# ML estimates (not simulated directly)

Calculations on MnSr₄O₅ (space group C2/m) with ML-r2SCAN+U and HSE06 yield a reflectance below the gap of 0.097.
With ML-r2SCAN and r2SCAN+rVV10, we obtain for Sr₂SiS₄ (space group P2₁/m) an ionic permittivity of 8.6.